Machine-learning estimates:

Zn0.125Cd0.875Se/Si0.21875Ge0.75As0.03125 on MgS(001)
functional: ML-HSE06 + SOC
remark: this method failed a lab check
barrier height for electrons going from Zn0.125Cd0.875Se to Si0.21875Ge0.75As0.03125: 0.59 eV

interface of ZnTe with Al0.375Ga0.625As0.375Sb0.625, pseudomorphic on GaSb(001)
functional: ML-HSE06 + SOC
remark: this method failed a lab check
barrier height for electrons going from ZnTe to Al0.375Ga0.625As0.375Sb0.625: -0.61 eV